Estimated by a model fitted to DFT

Crystal & Symmetry & Case & Theory & Result \\
\hline
CuAu-I ordered InGaAs2 & P-4m2 & Te on As's site next to interstitial K, an ordered alloy & ML-predicted HSE & E$_{bind}$ for ($\mathrm{Te_{As}}$–$\mathrm{K_{i}}$)$^{2+}$ from $\mathrm{Te_{As}}^{1+}$ + $\mathrm{K_{i}}^{1+}$ (energy cost of separating the pair) -0.31 eV \\
HfSiO$_4$ & #141 & pair made of a substitutional Al impurity at the Hf site and a vanadium interstitial & estimated HSE & E$_{bind}$ for ($\mathrm{Al_{Hf}}$–$\mathrm{vanadium_{i}}$)$^{1-}$ from $\mathrm{Al_{Hf}}^{1-}$ + $\mathrm{vanadium_{i}}^{0}$ (energy cost of separating the pair) 0.63 eV \\
alpha-quartz SiO$_2$ & #154 & K–Cr complex ($\mathrm{K_{Si}}$–$\mathrm{Cr_{i}}$) & ML-estimated HSE & E$_{bind}$ for ($\mathrm{K_{Si}}$–$\mathrm{Cr_{i}}$)$^{0}$ from $\mathrm{K_{Si}}^{1-}$ + $\mathrm{Cr_{i}}^{1+}$ (energy cost of separating the pair) 4.01 eV \\
beta-Si3N4 & P63/m & Sn on Si's site next to Sr on Si's site & estimated HSE & E$_{bind}$ for ($\mathrm{Sn_{Si}}$–$\mathrm{Sr_{Si}}$)$^{0}$ from $\mathrm{Sn_{Si}}^{0}$ + $\mathrm{Sr_{Si}}^{0}$ (energy cost of separating the pair) 0.4 eV \\
zinc-blende InP & F-43m & Ge on In's site next to P on In's site & estimated HSE & E$_{bind}$ for ($\mathrm{Ge_{In}}$–$\mathrm{P_{In}}$)$^{1+}$ from $\mathrm{Ge_{In}}^{1+}$ + $\mathrm{P_{In}}^{0}$ (energy cost of separating the pair) 0.2 eV \\
alpha-Al$_2$O$_3$ & #167 & Cl–P complex ($\mathrm{Cl_{O}}$–$\mathrm{P_{Al}}$) & ML-predicted HSE & E$_{bind}$ for neutral defects (energy cost of separating the pair) 3.23 eV \\
hafnium zirconium oxide (HfZrO$_4$) & #7 & Al–Fe complex ($\mathrm{Al_{Hf}}$–$\mathrm{Fe_{Hf}}$), an ordered alloy & ML-HSE & E$_{bind}$ for neutral defects (energy cost of separating the pair) 0.53 eV \\
wurtzite GaN & P63mc & Sb on Ga's site next to interstitial Co & ML-estimated HSE & E$_{bind}$ for E$_F$ at midgap (energy cost of separating the pair) -1.1 eV \\